{"compound": "CaNb₃O₆", "space_group": "Immm", "method": "ML-r2SCAN", "K0 [GPa]": 184}
{"compound": "Zr3C2Te2", "space_group": "R-3m", "method": "ML-r²SCAN+D4", "K0 [GPa]": 58}